Calculated results with some random noise added

When a nearest-neighbor $\mathrm{S_{O}}$–$\mathrm{In_{Hf}}$ pair in monoclinic HfO$_{2}$ (P2$_{1}$/c, no. 14) is calculated with approximate HSE06 (remark: a level of In_Hf–S_O may be missing), the transition level (+3/+1) above E$_{v}$ is 1.71 eV.
When Ge on Al's site next to Ti on Al's site in wurtzite AlN (P63mc) is calculated with approximate HSE06, the E$_{b}$ for ($\mathrm{Ge_{Al}}$-$\mathrm{Ti_{Al}}$)$^{-2}$ from $\mathrm{Ge_{Al}}^{-1}$ + $\mathrm{Ti_{Al}}^{-1}$ (positive = bound) is 0.74 eV.
When a $\mathrm{V_{Si}}$ center in 4H-SiC is calculated with approximate HSE06 (remark: v_Si(-4) may not be converged; v_Si can rearrange into a lower defect), the transition level (-3/-4) above E$_{v}$ is 3.09 eV.
We ran approximate r2SCAN on B migration by the vacancy mechanism in Ge (Fd-3m) (diamond-cubic, on Ge's site, paired with a vacancy of Ge, charge -1) (remark: At the lowest form or the saddle a carrier is only weakly bound, and spreads over much of the supercell) and found that its three-dimensional migration energy is 2.51 eV.
When a nearest-neighbor $\mathrm{V_{Ga}}$–$\mathrm{Al_{Ga}}$ pair in monoclinic Ga$_{2}$O$_{3}$ is calculated with approximate HSE06 (remark: Al_Ga–v_Ga(+1) can rearrange into a lower defect; Al_Ga–v_Ga can rearrange into a lower defect), the donor level (+1/0) above E$_{v}$ is 0.98 eV.
We ran approximate HSE06 on Hf on In's site next to Ti on In's site in bixbyite In2O3 (Ia-3) and found that its E$_{b}$ for ($\mathrm{Hf_{In}}$-$\mathrm{Ti_{In}}$)$^{+2}$ from $\mathrm{Hf_{In}}^{+1}$ + $\mathrm{Ti_{In}}^{+1}$ (positive = bound) is -0.11 eV.
When a nearest-neighbor $\mathrm{Y_{Al}}$–$\mathrm{C_{O}}$ pair in sapphire (Al$_{2}$O$_{3}$) is calculated with approximate HSE06 (remark: C_O–Y_Al(+6) may not be converged; the host may rearrange around C_O–Y_Al(+6); C_O(+6) may not be converged), the E$_{b}$ for ($\mathrm{C_{O}}$-$\mathrm{Y_{Al}}$)$^{+6}$ from $\mathrm{C_{O}}^{+6}$ + $\mathrm{Y_{Al}}^{0}$ (positive = bound) is 0.73 eV.
We ran approximate r2SCAN on migration of the Mo interstitial in orthorhombic YF$_{3}$ (q=+2, unpaired electrons: 2) and found that its migration energy along [0 1 0] is 2.1 eV.
When a nearest-neighbor $\mathrm{O_{i}}$–$\mathrm{C_{N}}$ pair in β-Si$_{3}$N$_{4}$ (P6$_{3}$/m, no. 176) is calculated with approximate HSE06, the E$_{b}$ for ($\mathrm{C_{N}}$-$\mathrm{O_{i}}$)$^{+1}$ from $\mathrm{C_{N}}^{+1}$ + $\mathrm{O_{i}}^{0}$ (positive = bound) is 1.69 eV.
When a nearest-neighbor $\mathrm{Na_{i}}$–$\mathrm{C_{Si}}$ pair in α-quartz SiO$_{2}$ (P3$_{2}$21, no. 154) is calculated with approximate HSE06 (remark: C_Si–Na_i can rearrange into a lower defect), the E$_{b}$ for E$_{F}$ at the VBM (positive = bound) is -0.38 eV.
When Mn migration by the interstitial mechanism in Cu2O (Pn-3m) (cuprite, charge +1, unpaired electrons: 4) is calculated with approximate r2SCAN (remark: In r2SCAN a form with the displaced host atom further from the guest, or the host further rearranged, lies up to 0.3 eV below the lowest compact form), the three-dimensional migration energy is 0.45 eV.
When Al on Ti's site next to interstitial H in anatase TiO2 (I41/amd) is calculated with approximate HSE06, the E$_{b}$ for ($\mathrm{Al_{Ti}}$-$\mathrm{H_{i}}$)$^{+1}$ from $\mathrm{Al_{Ti}}^{0}$ + $\mathrm{H_{i}}^{+1}$ (positive = bound) is 0.55 eV.
We ran approximate HSE06 on a nearest-neighbor $\mathrm{V_{O}}$–$\mathrm{Ti_{Zr}}$ pair in monoclinic ZrO$_{2}$ and found that its E$_{b}$ for ($\mathrm{Ti_{Zr}}$-$\mathrm{V_{O}}$)$^{-1}$ from $\mathrm{Ti_{Zr}}^{-1}$ + $\mathrm{V_{O}}^{0}$ (positive = bound) is -0.01 eV.
When a nearest-neighbor $\mathrm{V_{Sc}}$–$\mathrm{N_{O}}$ pair in C-type Sc$_{2}$O$_{3}$ is calculated with approximate HSE06, the E$_{b}$ for ($\mathrm{N_{O}}$-$\mathrm{V_{Sc}}$)$^{0}$ from $\mathrm{N_{O}}^{0}$ + $\mathrm{V_{Sc}}^{0}$ (positive = bound) is 4.76 eV.
We ran approximate r2SCAN on B migration by the interstitial mechanism in MoS2 (P63/mmc) (bulk 2H, charge -1) and found that its migration barrier in the (0 0 1) plane is 1.16 eV.
When Ta on Hf's site next to Y on Zr's site in HfZrO4 (Pc) (an ordered alloy) is calculated with approximate HSE06, the E$_{b}$ for neutral pair from neutral constituents (positive = bound) is 4.08 eV.
When a nearest-neighbor $\mathrm{Si_{Ga}}$–$\mathrm{Mn_{Ga}}$ pair in GaN is calculated with approximate HSE06, the double donor level (+2/+1) below E$_{c}$ is 2.81 eV.
We ran approximate HSE06 on a nearest-neighbor $\mathrm{O_{i}}$–$\mathrm{O_{i}}$ pair in monoclinic ZnGaInO$_{4}$ (P2/m, no. 10) (ordered alloy phase) (remark: O_i–O_i(-4) may not be converged; at or just beyond a band edge in HSE06) and found that its transition level (-2/-4) below E$_{c}$ is -0.43 eV.
We ran approximate r2SCAN on migration of the Al interstitial in hexagonal BN (q=+3) and found that its migration barrier in the (0 0 1) plane is 0.47 eV.
When a $\mathrm{N_{O}}$ center in α-quartz GeO$_{2}$ is calculated with approximate HSE06, the acceptor level (0/-1) above E$_{v}$ is 3.38 eV.
We ran approximate r2SCAN on migration of the Ru interstitial in bulk 2H-WSe$_{2}$ (q=0, unpaired electrons: 2) and found that its migration barrier in the (0 0 1) plane is 1.12 eV.
We ran approximate HSE06 on a nearest-neighbor $\mathrm{C_{i}}$–$\mathrm{As_{C}}$ pair in diamond (C) and found that its E$_{b}$ for ($\mathrm{As_{C}}$-$\mathrm{C_{i}}$)$^{+2}$ from $\mathrm{As_{C}}^{+1}$ + $\mathrm{C_{i}}^{+1}$ (positive = bound) is 0.6 eV.
When migration of the Au interstitial in ordered zinc blende In$_{0.5}$Ga$_{0.5}$As (q=+1) is calculated with approximate r2SCAN, the migration barrier in the (0 0 1) plane is 0.74 eV.
We ran approximate HSE06 on a nearest-neighbor $\mathrm{Y_{La}}$–$\mathrm{N_{O}}$ pair in hexagonal La$_{2}$O$_{3}$ (remark: the host may rearrange around N_O–Y_La(+5); N_O–Y_La(+5) may not be converged; the host may rearrange around N_O(+5); N_O(+5) may not be converged) and found that its E$_{b}$ for ($\mathrm{N_{O}}$-$\mathrm{Y_{La}}$)$^{+5}$ from $\mathrm{N_{O}}^{+5}$ + $\mathrm{Y_{La}}^{0}$ (positive = bound) is 0.3 eV.
When a nearest-neighbor $\mathrm{As_{Te}}$–$\mathrm{As_{Te}}$ pair in CdTe is calculated with approximate HSE06 (remark: the host may rearrange around As_Te(+1)), the E$_{b}$ for ($\mathrm{As_{Te}}$-$\mathrm{As_{Te}}$)$^{+2}$ from $\mathrm{As_{Te}}^{+1}$ + $\mathrm{As_{Te}}^{+1}$ (positive = bound) is 0.33 eV.
We ran approximate HSE06 on a nearest-neighbor $\mathrm{P_{Si}}$–$\mathrm{P_{Si}}$ pair in orthorhombic Si$_{2}$N$_{2}$O (Cmc2$_{1}$, no. 36) and found that its E$_{b}$ for E$_{F}$ at the VBM (positive = bound) is -0.88 eV.
We ran approximate r2SCAN on migration of the La interstitial in zircon-type HfSiO$_{4}$ (q=+3) and found that its migration energy along [0 0 1] is 1.99 eV.